Output of a DFT surrogate for possibly hypothetical materials (not calculations)

amorphous SiO2/HfO2 with an oxide layer of 75% Ge and 25% B
functional: ML-r2SCAN
remark: a learned potential made the glass; this method failed a lab check; the HfO2 is largely crystalline
shift in threshold voltage: -0.106 V

RuAl(110) coating on MoB(110)
functional: ML-r2SCAN+rVV10
remark: this method failed a lab check
work of separation: 4.14 J m⁻²

Dy(10-10) (P63/mmc)/TiPtGe(100) (F-43m) interface
functional: ML-r2SCAN+rVV10
remark: this method failed a lab check
work of separation: 3.12 J m⁻²

Ba12Cu2Pd2W3(1 0 0) slab [Pm-3n]
functional: ML-RPBE
DFT-RPBE adsorption energy E_ads of H: -0.55 eV